These notes report only estimates from a machine-learned model of what the named methods would give, not calculations or measurements. Some random noise has been added.

The ML-r2SCAN+rVV10 number for the interfacial work of separation (both surfaces relaxed, impurity retained by the one that binds it more strongly) of Hf(0001)/Mo-ended Mo3Si(110) (A15 structure) with F at 0.45 monolayer coverage between film and substrate (remark: this method has passed no lab check, and failed one on pairs that react) is about 2.9 J/m².
Checked the ML-HSE06 binding energy (separated minus paired, all defects neutral) for an interstitial Hf atom next to N substituting for S in zinc-blende ZnS and got about 4.1 eV.
For TaAl3 on Si(001) with one Mg atom in place of a host Si atom at the interface (remark: an idealized interface), ML-r2SCAN gives the solute segregation energy (energy with the dopant at its preferred interface site less that with it in the semiconductor) as -1.58 eV.
Question: For the Sn_Zr substitutional defect next to one N atom in an interstitial position in monoclinic ZrO2 (remark: all defects neutral), what is the defect-pair binding energy in ML-HSE06? Answer: 0.4 eV.
With ML-HSE06, the binding energy for the nearest-neighbour configuration of substitutional Mo on the Ga site and one Nb atom in place of a host Ga atom in zinc-blende GaAs (remark: all defects neutral) is 0.5 eV.
ML-HSE06 neutral-pair binding energy for F occupying one Se site with the Ag_i defect as its nearest neighbour in zinc-blende ZnSe: about 1.18 eV.
Result for the nearest-neighbour configuration of substitutional Fe on the Al site and Ge on the La sublattice in LaAlO3, ML-HSE06 level, pair binding strength (energy by which the neutral pair lies below its separate neutral constituents): about 0.39 eV.
Checked the ML-r2SCAN interfacial work of separation (both surfaces relaxed, impurity retained by the one that binds it more strongly) for the Zn(0001)/ζ-Fe2N-type W2C(101) stack with 5.9e14 H atoms per square centimetre between the layers (remark: not checked against measurements) and got 1.4 J/m2.
We consider the nearest-neighbour pair of H at an interstitial site and the Zr interstitial in rhombohedral LaAlO3, for which the ML-HSE06 pairing energy (isolated neutral defects minus neutral pair, positive if bound) is 1.7 eV.
The ML-r2SCAN+rVV10 number for the work of separation (relaxed separated slabs minus the joined interface, per unit area, with the impurity on its preferred side) of an overlayer of W(110) on C-ended ζ-Fe2N-type W2C(110) with Al impurities at 1.1e15 cm⁻² at the buried interface (remark: this method has passed no lab check, and failed one on pairs that react) is about 3.2 J/m2.
For a system consisting of a layer of Al(111) on a substrate of tetragonal zirconia-type HfO2(101) with O at an areal density of 11.1 nm^-2 sandwiched between them (remark: not checked against measurements), the ML-r2SCAN work of separation after relaxation is 1.9 J/m².
When an extra Fe atom between lattice sites bound to a monovacancy with one Ga substituted in its first shell in Ge (Fd-3m) is treated with ML-HSE06, the attachment energy (one extra neutral interstitial joining a neutral cluster, positive if bound) is 3.33 eV.
According to ML-r2SCAN, the bulk-to-interface segregation energy for the amorphous Lu0.8Ti0.2O1.6/Si(001) interface with P substituting for Si (remark: an idealized interface; a learned potential made the glass) equals -0.4 eV.
For the Li_Ge substitutional defect and the N interstitial on neighbouring sites in Ge (Fd-3m) (remark: all defects neutral), the pair binding energy expected from ML-HSE06 is 1.57 eV.
Checked the ML-HSE06 neutral-state binding energy for SiGe, ordered as zinc blende (the real alloy is random) with the Cr_i defect sitting right next to an extra Mn atom between lattice sites and got 1.3 eV.
Estimated relaxed adhesion energy (work per area to split the interface, minimized over which surface keeps the impurity) for the Au(111)/Nb-ended NbB2(0001) (aluminium diboride structure) interface with an amount of N equivalent to 1/4 ML (remark: not checked against measurements) (ML-r2SCAN): 2.3 J/m2.
